{"formula": "In4Ag8Sn7Ge", "sg": "Imm2", "xc": "ML-r²SCAN", "ρ_calc [g/cm^3]": 7.96}
{"formula": "AuIn5Te8", "sg": "C2", "xc": "ML-r²SCAN+rVV10", "electron effective mass for density of states calculations [m₀]": 0.100}
{"formula": "C16H16Br2F2O3", "sg": "P-1", "xc": "ML-r²SCAN+rVV10 shifted to the HSE06 gap", "photon energy at which the direct absorption coefficient reaches 1 μm⁻¹ [eV]": 4.39}
{"formula": "orthorhombic ZrCoGa2", "sg": "Cmcm", "xc": "ML-r²SCAN", "Debye temperature [K]": 415}
{"formula": "monoclinic Cr2TaC2", "sg": "Pm", "xc": "ML-r²SCAN", "energy change from FM to the most stable non-FM ordering [meV per magnetic atom]": -78}
{"formula": "orthorhombic AgMnO2", "sg": "Cmcm", "xc": "ML-r²SCAN", "ρ_calc [g/cm^3]": 6.39}
{"formula": "Ce(AsO4)F", "sg": "Pnma", "xc": "ML-r²SCAN", "bulk modulus B [GPa]": 95}
{"formula": "orthorhombic IrMn4Ni3", "sg": "Pmmm", "xc": "ML-r²SCAN", "saturation magnetisation μ_0M_s [T]": 1.624}